Machine-learning estimates, not calculations

| Compound | Theory | Remark | Ideal work of separation [J m-2] |
|---|---|---|---|
| P6322 BaAl2O4(0001) on F-43m CdTe(111)B | estimated r2SCAN+rVV10 | - | 0.8 |
| Im-3m Cr(110) on Fd-3m ZnRh2O4(110) | estimated r2SCAN+rVV10 | this method failed a lab check: work of separation | 4.6 |
| bismuth oxyiodide (001) on a tetragonal lead titanate (100) substrate | estimated r2SCAN+rVV10 | - | 0.5 |
| NbPd3(112) on an YbHg(110) substrate | estimated r2SCAN+rVV10 | - | 2.9 |
| P63/mmc Hf(10-11) on Fd-3m SrPd2(110) | estimated r2SCAN+rVV10 | - | 3.5 |
| dinickel boride (101) on a ruthenium dioxide (110) substrate | estimated r2SCAN+rVV10 | - | 2.6 |
| hafnium diboride (11-20) on a BaMg2P2(10-11) substrate | estimated r2SCAN+rVV10 | this method failed a lab check: work of separation | 1.5 |
| Nb2B3(010) on a Ta2Se(001) substrate | estimated r2SCAN+rVV10 | - | 1.8 |